Formula, Space group, Theory, Remark, Result
K₂Mn₂US₆ (022̄1), R3̄m, ML-r2SCAN+rVV10, -, surface energy per unit area 0.5 J/m2
Pmmn Cu3Al(021) on P-4m2 AlInAs2(100) [zincblende (110)], -, ML-r2SCAN+rVV10 with HSE06 band edges, this method failed a lab check, Schottky barrier to the conduction band 0.5 eV
"interface of β-In₀.₂₅Al₀.₇₅GaO₃ with β-In₀.₅Al₁.₅O₃, pseudomorphic on β-AlIn₀.₂₅Ga₀.₇₅O₃(001)", -, an ML model of a dielectric-dependent hybrid with spin–orbit coupling, this method failed a lab check, barrier height for holes going from the first layer to the second layer 0.2 eV
non-crystalline Zn₂₈.₇Ba₁₄.₆In₅.₄O₅₁.₃, -, ML-r2SCAN+rVV10, a learned potential made the glass, E-modulus 61 GPa